A fitted model's guesses for possibly hypothetical materials (not calculations)

With ML-r2SCAN+rVV10, we obtain for CoFeTe2 (space group P-4m2) a largest on-site spin moment (sphere-integrated) of 3.00 μ_B. Calculations on intermetallic V3GaAl (space group C2/m) with ML-r2SCAN meta-GGA yield a small-sphere absorption in water over the 400–700 nm range of 10.5 μm²/μm³. With ML-r2SCAN+rVV10, we obtain for glassy 91.9ZnO–8.1Ga2O3 (mol%) (remark: a learned potential made the glass) a mean cation coordination number of 4.12. With ML-r2SCAN meta-GGA, we obtain for intermetallic RuNiRh (space group I4mm) a density of states at the Fermi level of 1.08 per eV per atom. Calculations on intermetallic LaHfRh (space group Pnma) with ML-r2SCAN meta-GGA yield a reflectivity (450 nm) of 46.5 %. With ML-r2SCAN meta-GGA, we obtain for N-phase NaNbO3 a hole Fröhlich coupling constant of 4.3. Calculations on Pt(001) on S-ended Ti2SC(0001) (211 MAX structure) with ML-r2SCAN+rVV10 yield an interfacial distance of 2.01 angstrom. With ML-r2SCAN meta-GGA, we obtain for spodiosite-type Ca2(AsO4)Cl (at 300 K) a κL at 100 nm grain size of 1.99 W m-1 K-1.